Surrogate-model predictions

estimated r2SCAN+rVV10 run on interface between Pd (001) and CuAl2-type Ni2B (101) (remark: this method has passed no lab check, and failed one on pairs that react) finished: W_sep = 3.94 J/m2
estimated r2SCAN+rVV10 run on interface between Cr (110) and BN (0001) (layered boron nitride type) (remark: this method failed its lab check) finished: W_sep = 1.26 J/m2
estimated r2SCAN+rVV10 run on Pt (100) on a Cu3Sn (001) substrate finished: W_sep = 3.77 J/m2
estimated r2SCAN+rVV10 run on I4/mcm CuAl2(101) on P-6m2 NbN(10-10) finished: W_sep = 2.33 J/m2
estimated r2SCAN+rVV10 run on BaB2O4 (11-20) on a RbNdS2 (0001) substrate finished: W_sep = 0.63 J/m2
estimated r2SCAN+rVV10 run on ThGe (100) on a SrSi6N8 (100) substrate (remark: this method failed a lab check: work of separation) finished: W_sep = 1.86 J/m2
estimated r2SCAN+rVV10 run on C2/m NbSb2(20-1) on Pm-3m HfRu(100) finished: W_sep = 3.09 J/m2
estimated r2SCAN+rVV10 run on MnPd (110) on a LaOS (110) substrate (remark: this method failed a lab check: work of separation) finished: W_sep = 1.32 J/m2
estimated r2SCAN+rVV10 run on Fm-3m La(111) on P4/mbm Mo3B2(100) finished: W_sep = 3.59 J/m2
estimated r2SCAN+rVV10 run on Cr5B3 (112) on a Tm2O2S (0001) substrate (remark: this method failed a lab check: work of separation) finished: W_sep = 2.61 J/m2
estimated r2SCAN+rVV10 run on Bi2Ru2O7 (111) on a SrSn2As2 (0001) substrate finished: W_sep = 1.01 J/m2
estimated r2SCAN+rVV10 run on AuZn (110) on a BiAlO3 (11-20) substrate (remark: this method failed a lab check: work of separation) finished: W_sep = 1.39 J/m2
estimated r2SCAN+rVV10 run on Pm-3m PdCu3(111) on Pbcn W2C(010) finished: W_sep = 4.09 J/m2
estimated r2SCAN+rVV10 run on CoSi (100) on a NbSe2 (0001) substrate finished: W_sep = 1.35 J/m2
estimated r2SCAN+rVV10 run on DyH2 (110) on a Sm (0001) substrate finished: W_sep = 1.69 J/m2
estimated r2SCAN+rVV10 run on R-3m Bi(0001) on P4/mmm CoPt(101) finished: W_sep = 1.35 J/m2
estimated r2SCAN+rVV10 run on Y3Ge5 (011) on a TaIr3 (100) substrate finished: W_sep = 4.54 J/m2
estimated r2SCAN+rVV10 run on interface between Bi (0001) and Mo-terminated CuAl2-type Mo2B (001) (remark: this method has passed no lab check, and failed one on pairs that react) finished: W_sep = 2.35 J/m2
estimated r2SCAN+rVV10 run on RhSi (110) on a LiZnN (110) substrate (remark: this method failed a lab check: work of separation) finished: W_sep = 2.65 J/m2
estimated r2SCAN+rVV10 run on Ta4AlC3 (0001) on an IrGe4 (0001) substrate finished: W_sep = 4.01 J/m2
estimated r2SCAN+rVV10 run on Fm-3m Cu(110) on Fm-3m K2S(110) (remark: this method failed a lab check: work of separation) finished: W_sep = 1.04 J/m2
estimated r2SCAN+rVV10 run on I4/m Ta4N5(001) on Fm-3m PbSe(100) (remark: this method failed a lab check: work of separation) finished: W_sep = 1.13 J/m2
estimated r2SCAN+rVV10 run on CaF2 (111) on a MgGeN2 (100) substrate finished: W_sep = 0.93 J/m2
estimated r2SCAN+rVV10 run on interface between Be (0001) and bixbyite-type Sc2O3 (110) (remark: this method failed a lab check: a work of adhesion's change between two substrates) finished: W_sep = 1.38 J/m2